compound, functional, interface energy [J/m²]
film of CaMg2 on BP (001), ML-r²SCAN, -0.01
film of NiP on GaN (000-1), ML-r²SCAN, 1.48
film of TaC on AlGaSb2 (001), ML-r²SCAN, 1.51
TaV2 on ZnTe(110), ML-r²SCAN, 0.79
film of TaAl3 on 4H-SiC (0001), ML-r²SCAN, 1.72
YRh2 on GaAs(001), ML-r²SCAN, 0.06
film of PdH on ZnS (001), ML-r²SCAN, 0.51
TiIr on GaAs(110), ML-r²SCAN, 0.74